A fitted model's guesses for materials that may not exist (not simulated directly)

Formula, Functional, Remark, Valence band offset of the film with respect to the substrate [eV]
La2Si2O7(100)/Sr4As2O(001) heterojunction, ML-r2SCAN+rVV10 with HSE06 band edges, -, -3.86
AlP(110)/Cu3TaSe4(110) heterojunction, ML-r2SCAN+rVV10 with HSE06 band edges, -, -0.35
"Sr2PdO3(001)/BP(111)B heterojunction, coincidence cell 2", ML-r2SCAN+rVV10 with HSE06 band edges, -, -0.98
AgScO2(0001)/CaF2(111) heterojunction, ML-r2SCAN+rVV10 with HSE06 band edges, -, 5.48
"P4mm BaTiO3(110) on P4/nmm LaOF(100), fit 2", ML-r2SCAN+rVV10 with HSE06 band edges, -, -0.17
Cu2HgSiSe4(010)/Sb2S3(100) heterojunction, ML-r2SCAN+rVV10 with HSE06 band edges, -, 0.48
AgAlO2(10-10)/WSe2(0001) heterojunction, ML-r2SCAN+rVV10 with HSE06 band edges, -, -1.46
Cs2S(100)/Ga2AsP(100) [zincblende (110)] heterojunction, ML-r2SCAN+rVV10 with HSE06 band edges, -, 0.47
rhombohedral LaAlO3(11-20)/GaP(110) heterojunction, ML-r2SCAN+rVV10 with HSE06 band edges, -, -3.43
MgAl2O4(110)/Sr2TiO4(001) heterojunction, ML-r2SCAN+rVV10 with HSE06 band edges, -, -1.14
RbSmO2(0001)/Cu2O(111) heterojunction, ML-r2SCAN+rVV10 with HSE06 band edges, 4f levels left out, 0.81
PbBr2(101)/BaTe3(101) heterojunction, ML-r2SCAN+rVV10 with HSE06 band edges, -, -1.73